Surrogate-model predictions for possibly hypothetical materials.

Calculations on P2RuZr(311) surface (#60) with ML-r2SCAN+rVV10 yield a surface energy of 1.7 J m⁻². With ML-HSE06 + SOC, we obtain for the Al0.1875Ga0.8125As0.5P0.5/In0.375Al0.375Ga0.25P heterojunction, coherently strained to (001)-oriented GaAs0.625P0.375 (remark: this method failed a lab check) a barrier height for holes going from the first layer to the second layer of 0.4 eV. With ML-r2SCAN+rVV10, we obtain for amorphous La–C–H (31 at.% La, 35 at.% C and 34 at.% H, mass density 1.889 g cm⁻³) (remark: a learned potential made the glass) a modulus of elasticity of 59 GPa. With ML-r2SCAN, we obtain for I2O5Te2Zn2 (#81) a CBM effective mass of 2.0 m₀. With ML-r2SCAN+U+rVV10, we obtain for the (001) surface of Tc6Cu5O12 (P-1) an E_vac − E_VBM of 5.3 eV. Calculations on the (100) surface of BeMg2Te3 (Cmc21) (from the bulk band edges) with ML-r2SCAN+rVV10 yield an E_vac − E_VBM of 6.0 eV. With ML-r2SCAN+rVV10 with HSE06 band edges, we obtain for Pd on Hg's site in MgHg2Se3 (Imm2) (in the growth that favours it most) (remark: further charges may be stable) a formation energy (EF = Eg/2) of 1.3 eV. With ML-HSE06, we obtain for a N_O center in silicon(IV) oxide (SiO2) (#15) (remark: further charges may be stable) a charge-state transition level (+1/0) referenced to the VBM of 1.3 eV.